crystal, space group, system, method, remark, result
Ce(001) on TaSi2(11−21) (C40 structure), -, -, ML-r2SCAN+rVV10, this method failed a lab check, work of separation 3.12 J/m²
Ba₂AlCrTe₅(100) slab, Cmc2₁, from the bulk band edges, ML-hybrid DFT (HSE06), -, ionization energy 4.73 eV
cubic CoSi₂ (111) on top of orthorhombic V₃B₄ (001), -, -, ML-r2SCAN+rVV10, this method failed a lab check, work of separation 4.33 J/m²
tetragonal MnIr (112) on a tetragonal Cu₂WS₄ (001) substrate, -, -, ML-r2SCAN+rVV10 with HSE06 band edges, this method failed a lab check, electron barrier 0.79 eV
In0.3125Al0.6875N/In0.375Al0.625N on GaN(10−10), -, -, ML-HSE06 + spin-orbit coupling, this method failed a lab check, electron barrier from the first layer into the second -0.17 eV
NaBaScMoO₆, P3m1, -, ML-DFT (r2SCAN), -, predicted band gap 2.30 eV
amorphous Ni67Hf19Ti14 oxide, -, -, ML-r2SCAN+rVV10, a learned potential made the glass, density 6.58 g/cm³
TiPt₃/CdZnTe₂ (001) interface, -, -, ML-DFT (r2SCAN), -, interface energy 0.97 J/m²
GaAs/In0.5Al0.0625Ga0.4375As on InP(001), -, -, ML-HSE06 + spin-orbit coupling, this method failed a lab check, hole barrier from the first layer into the second 0.20 eV
Rh (001)/ZrO₂ (001) (baddeleyite type) interface, -, -, ML-r2SCAN+rVV10, this method failed a lab check, work of separation 1.84 J/m²
"melt-quenched amorphous Hf–Al–O–N (36.5 at.% Hf, 2.3 at.% Al, 30.6 at.% O and 30.6 at.% N)", -, -, ML-DFT (r2SCAN), a learned potential made the glass, static dielectric constant 24.3
WCu₄In, P2₁/m, -, ML-DFT (r2SCAN), -, formation energy 0.14 eV/atom
TiNiPdCu(100) slab, I4̄m2, -, ML-DFT (r2SCAN), -, work function 4.48 eV
magnesium selenate (MgSeO₄), Pnma, Li substituting for Mg, ML-hybrid DFT (HSE06), further charges may be stable, transition level above valence band (+1/0) 0.66 eV
selenium(IV) oxide (SeO₂), Pbca, "(010)-oriented surface, from the bulk band edges", ML-hybrid DFT (HSE06), -, ionization energy 8.35 eV
CuMg₂AlS₄(010) slab, Pmn2₁, -, ML-r2SCAN+rVV10, -, surface energy 0.59 J/m2